Machine-learning estimates, not calculations

ferroelectric orthorhombic HfO2, Be_Hf-La_Hf complex by ML-HSE06 => neutral-state association energy 1.76 eV